Surrogate-model predictions

{"compound": "zircon-type ZrSiO4", "system": "Cu_{Si}–Cd_{Zr}", "method": "ML-predicted HSE06", "remark": "shallow levels aren't counted", "trap level E_t − E_v (-/0) [eV]": 0.88}